Surrogate-model predictions

Calculations on monoclinic MoO2(010)/hexagonal Ti2InN(0001) with estimated r²SCAN+rVV10 yield an ideal work of separation of 4.1 J/m2.
With estimated r²SCAN+rVV10, we obtain for Ru(0001) in contact with V2C(111) (ζ-Fe2N structure) (remark: this method has passed no lab check, and failed one on pairs that react) an ideal work of separation of 4.4 J/m2.
Calculations on Al(001) in contact with HfSiO4(101) (zircon structure) with estimated r²SCAN+rVV10 (remark: this method failed a lab check: a work of adhesion's change between two substrates) yield an ideal work of separation of 1.2 J/m2.
With estimated r²SCAN+rVV10, we obtain for orthorhombic IrSi(101)/cubic GaAs(110) (remark: this method failed a lab check: work of separation) an ideal work of separation of 1.7 J/m2.
With estimated r²SCAN+rVV10, we obtain for orthorhombic Ga(111)/tetragonal IrO2(110) an ideal work of separation of 2.7 J/m2.
With estimated r²SCAN+rVV10, we obtain for Pm-3m TbZn(110) on C2/c GdNbO4(010) (remark: this method failed a lab check: work of separation) an ideal work of separation of 1.4 J/m2.
Calculations on cubic Ac(100)/hexagonal PbI2(0001) [4H polytype] with estimated r²SCAN+rVV10 (remark: this method failed a lab check: work of separation) yield an ideal work of separation of 1 J/m2.
Calculations on hexagonal SrIn2P2(0001)/cubic ZnSe(111)A with estimated r²SCAN+rVV10 yield an ideal work of separation of 1.1 J/m2.
Calculations on rhombohedral Pt3Te4(0001)/orthorhombic Nb2B3(010) with estimated r²SCAN+rVV10 yield an ideal work of separation of 2.3 J/m2.
Calculations on cubic LaRh2(100)/tetragonal FePt(100) with estimated r²SCAN+rVV10 yield an ideal work of separation of 3.5 J/m2.
With estimated r²SCAN+rVV10, we obtain for orthorhombic TaB(010)/W(100) (Im-3m) an ideal work of separation of 8.7 J/m2.
Calculations on monoclinic SrNb2O6(010)/cubic ZnSe(110) with estimated r²SCAN+rVV10 yield an ideal work of separation of 0.5 J/m2.
Calculations on P-6m2 WC(10-11) on Fm-3m TiN(100) with estimated r²SCAN+rVV10 yield an ideal work of separation of 2.7 J/m2.
Calculations on orthorhombic Pt2Ge3(100)/cubic ZnTe(110) with estimated r²SCAN+rVV10 (remark: this method failed a lab check: work of separation) yield an ideal work of separation of 1.2 J/m2.
With estimated r²SCAN+rVV10, we obtain for hexagonal WC(10-10)/trigonal MgBr2(0001) (remark: this method failed a lab check: work of separation) an ideal work of separation of 0.3 J/m2.
Calculations on tetragonal TiSb2(101)/hexagonal Pd2Si(10-10) with estimated r²SCAN+rVV10 yield an ideal work of separation of 2.2 J/m2.
With estimated r²SCAN+rVV10, we obtain for P-31m Ta2N(10-10) on Im-3m Cs(110) an ideal work of separation of 0.9 J/m2.
Calculations on orthorhombic ZrSi2(021)/hexagonal NdGa2(0001) with estimated r²SCAN+rVV10 yield an ideal work of separation of 2.6 J/m2.